Surrogate-model predictions

## zinc-blende GaP, complex of Mn substituting for Ga and a Li atom at an interstitial site
surrogate HSE06 results
binding energy of the complex formed via Mn_Ga(-1) + Li_i(+1) → Mn_Ga–Li_i(0): 0.56 eV

## 2H-WSe2 in P63/mmc, Fe on W's site next to Te on Se's site
surrogate HSE06 results
Fermi-level-dependent binding energy at the valence band's top: 0.05 eV

## baddeleyite-type HfO2, Nb_Hf-Ti_Hf complex
estimated HSE06 results
binding energy associated with Nb_Hf(-1) + Ti_Hf(-2) → Nb_Hf–Ti_Hf(-3): -0.35 eV

## diamond, Zn in place of one C atom next to interstitial H
ML-predicted HSE06 results
binding energy (positive if they attract) (between neutral defects): 3.31 eV

## sphalerite (ZnS), barium substituting for zinc next to nitrogen in place of one sulfur atom
ML-HSE06 results
binding energy of the +1 complex: 0.93 eV

## wurtzite ZnO, complex of substitutional F on the O sublattice and Ti substituting for Zn
ML-HSE06 results
binding energy (positive if they attract) (F_O(+1) + Ti_Zn(+2) → F_O–Ti_Zn(+3)): -1.22 eV

## bixbyite In2O3 in Ia-3, nearest-neighbour pair of a single La atom replacing In and a vacancy left by a missing O atom
ML-estimated HSE06 results
binding energy (positive if they attract) (between neutral defects): 0.01 eV

## zinc-blende CdTe, Mn_Cd-Re_Cd pair
ML-estimated HSE06 results
charge-neutral pair binding energy: -0.07 eV